NaO₁₅Sr₈Ta₃ (P3)
functional: ML-r2SCAN meta-GGA
hole mass: 2.75 m_e

La2GeS5 (P21/c), (001) surface, from the bulk band edges
functional: ML-r²SCAN+rVV10
ionization potential: 5.66 eV

Cr₂LuO₁₀OsRbSr (P-1)
functional: ML-r2SCAN meta-GGA
bulk modulus: 87 GPa

orthorhombic La₂TiO₅(001) with a cubic Al(111) overlayer
functional: ML-r²SCAN+rVV10 with HSE06 band edges
remark: this method failed a lab check
electron barrier: 0.87 eV

Ir(111) on a Nb₂O₅(110) (B-type pentoxide structure) substrate
functional: ML-r²SCAN+rVV10 with HSE06 band edges
electron barrier: 1.49 eV

ZrO2 (P42/nmc), (101) surface
functional: ML-r2SCAN meta-GGA
ionization potential: 7.31 eV

K(110) on a LaGaO₃(120) (orthorhombic perovskite structure) substrate
functional: ML-r²SCAN+rVV10 with HSE06 band edges
electron barrier: 1.50 eV

amorphous Zn₀.₅₂Al₀.₂₄Si₀.₁₅Sn₀.₀₉O₁.₃₆
functional: ML-r²SCAN+rVV10
remark: a learned potential made the glass
Young's modulus: 103 GPa

C₁₈H₁₀Cd₂N₄O₁₂ (C2/m)
functional: ML-r²SCAN+rVV10
bulk modulus: 27.8 GPa

interface of CdSe₀.₃₁₂₅S₀.₆₈₇₅ with Zn₀.₁₈₇₅Cd₀.₈₁₂₅S₀.₄₃₇₅Te₀.₅₆₂₅ on a (001) InAs substrate
functional: ML-HSE06 with spin–orbit coupling
remark: this method failed a lab check
hole barrier from the first layer into the second: -0.70 eV

ordered ScAl₁.₅In₁.₅Se₆ (P-1)
functional: ML-r²SCAN+rVV10
hole mass: 1.80 m_e

Si(001) with a TaB overlayer
functional: ML-r2SCAN meta-GGA
interface energy: 1.97 J/m²